Surrogate-model predictions

estimated r2SCAN+rVV10 run on orthorhombic Y3Ge5(011) on cubic CuAu3(100) finished: interfacial work of separation = 2.4 J m⁻²
estimated r2SCAN+rVV10 run on Fm-3m Ac(111) on Pbcn Mo2C(010) finished: interfacial work of separation = 3.42 J m⁻²
estimated r2SCAN+rVV10 run on cubic BAs(111)B on trigonal AgScSe2(0001) finished: interfacial work of separation = 1.01 J m⁻²
estimated r2SCAN+rVV10 run on cubic MgAg(111) on trigonal CaZn2P2(10-11) (remark: this method failed a lab check: work of separation) finished: interfacial work of separation = 1.18 J m⁻²
estimated r2SCAN+rVV10 run on tetragonal Pa(101) on orthorhombic Cu2SnTe3(101) finished: interfacial work of separation = 2.49 J m⁻²
estimated r2SCAN+rVV10 run on F-43m BeTe(110) on Fm-3m K2Te(111) finished: interfacial work of separation = 0.17 J m⁻²
estimated r2SCAN+rVV10 run on cubic Co2FeAl(100) on tetragonal KGa3(112) (remark: this method failed a lab check: work of separation) finished: interfacial work of separation = 2.91 J m⁻²
estimated r2SCAN+rVV10 run on Pm-3m ZrRu(110) on Fm-3m PbF2(110) (remark: this method failed a lab check: work of separation) finished: interfacial work of separation = 2.04 J m⁻²
estimated r2SCAN+rVV10 run on Fm-3m Th(111) on I4/mcm W5Si3(110) finished: interfacial work of separation = 3.49 J m⁻²
estimated r2SCAN+rVV10 run on cubic LaSe(100) on hexagonal Be(0001) finished: interfacial work of separation = 1.77 J m⁻²
estimated r2SCAN+rVV10 run on hexagonal NbSi2(0001) on cubic Al(111) finished: interfacial work of separation = 3.09 J m⁻²
estimated r2SCAN+rVV10 run on Fe(110) on TiN(110) (rock salt structure) (remark: this method has passed no lab check, and failed one on pairs that react) finished: interfacial work of separation = 3.59 J m⁻²
estimated r2SCAN+rVV10 run on In(101) deposited on BeAl2O4(101) (remark: this method failed a lab check: a work of adhesion's change between two substrates) finished: interfacial work of separation = 0.71 J m⁻²
estimated r2SCAN+rVV10 run on orthorhombic Ca2SnO4(010) on cubic GaN(110) finished: interfacial work of separation = 2.33 J m⁻²
estimated r2SCAN+rVV10 run on hexagonal Pm(0001) on tetragonal Ti2N(111) finished: interfacial work of separation = 2.8 J m⁻²
estimated r2SCAN+rVV10 run on rhombohedral B13C2(01-12) on cubic K2O(110) (remark: this method failed a lab check: work of separation) finished: interfacial work of separation = 1.48 J m⁻²